ML-HSE06 with spin–orbit coupling gives In0.8125Al0.1875Sb/Al0.125Ga0.875Sb on In0.75Ga0.25Sb(110) (remark: this method failed a lab check) a hole barrier from the first layer into the second of -0.13 eV.
ML-HSE06 with spin–orbit coupling gives the ZnCdSe (Zn fraction 0.625)–InGaSb (In fraction 0.1875) heterointerface, pseudomorphic on In0.375Al0.625Sb(110) (remark: this method failed a lab check) a hole barrier from the first layer into the second of -1.22 eV.
ML-HSE06 with spin–orbit coupling gives the In0.4375Ga0.5625As0.4375Sb0.5625–AlGaSb (Al fraction 0.875) heterointerface, pseudomorphic on InAs(110) (remark: this method failed a lab check) a hole barrier from the first layer into the second of 0.13 eV.
ML-HSE06 with spin–orbit coupling gives the SiGe (Ge fraction 0.71875)–In0.0625Al0.0625Ga0.875As heterointerface, pseudomorphic on Zn0.125Mg0.875S(110) (remark: this method failed a lab check) a hole barrier from the first layer into the second of 0.38 eV.
ML-HSE06 with spin–orbit coupling predicts that the Ge–In0.6875Al0.3125As0.625P0.375 heterointerface, pseudomorphic on Ge(110) (remark: this method failed a lab check) has a hole barrier from the first layer into the second of 0.65 eV.
ML-HSE06 with spin–orbit coupling gives ZnSe/In0.3125Ga0.6875As0.9375P0.0625 on GaAs(001) (remark: this method failed a lab check) a hole barrier from the first layer into the second of -0.99 eV.
ML-HSE06 with spin–orbit coupling gives the AlP–In0.3125Al0.6875As0.5P0.5 heterointerface, pseudomorphic on InP(001) (remark: this method failed a lab check) a hole barrier from the first layer into the second of -0.18 eV.
ML-HSE06 with spin–orbit coupling predicts that the In0.3125Al0.3125Ga0.375P–InGaP (In fraction 0.5) heterointerface, pseudomorphic on Si0.25Ge0.75(001) (remark: this method failed a lab check) has a hole barrier from the first layer into the second of -0.15 eV.
ML-HSE06 with spin–orbit coupling gives In0.25Ga0.75As/GaAs0.4375P0.5625 on GaAs(001) (remark: this method failed a lab check) a hole barrier from the first layer into the second of 0.27 eV.
ML-HSE06 with spin–orbit coupling gives the In0.1875Al0.0625Ga0.75As–In0.25Al0.75As0.8125P0.1875 heterointerface, pseudomorphic on Ge(110) (remark: this method failed a lab check) a hole barrier from the first layer into the second of 0.47 eV.
ML-HSE06 with spin–orbit coupling predicts that the Al0.8125Ga0.1875As0.125P0.875–GaP heterointerface, pseudomorphic on GaAs(001) (remark: this method failed a lab check) has a hole barrier from the first layer into the second of -0.45 eV.
ML-HSE06 with spin–orbit coupling predicts that the SiSn (Sn fraction 0.0625)–GeSn (Sn fraction 0.0625) heterointerface, pseudomorphic on Si0.71875Ge0.28125(001) (remark: this method failed a lab check) has a hole barrier from the first layer into the second of -0.93 eV.
ML-HSE06 with spin–orbit coupling gives the AlAsP (P fraction 0.3125)–In0.375Al0.25Ga0.375As0.25P0.75 heterointerface, pseudomorphic on Ge(001) (remark: this method failed a lab check) a hole barrier from the first layer into the second of -0.19 eV.
ML-HSE06 with spin–orbit coupling gives Ge0.875Sn0.125/Si0.875Ge0.0625Sn0.0625 on Si0.5Ge0.5(001) (remark: this method failed a lab check) a hole barrier from the first layer into the second of 0.94 eV.
ML-HSE06 with spin–orbit coupling gives the In0.1875Al0.0625Ga0.75As–HgCdS (Hg fraction 0.0625) heterointerface, pseudomorphic on InP(001) (remark: this method failed a lab check) a hole barrier from the first layer into the second of 1.35 eV.
ML-HSE06 with spin–orbit coupling gives the InGaP (In fraction 0.8125)–Zn0.375Cd0.5625Mg0.0625Te heterointerface, pseudomorphic on Zn0.5Cd0.5Te(110) (remark: this method failed a lab check) a hole barrier from the first layer into the second of 0.02 eV.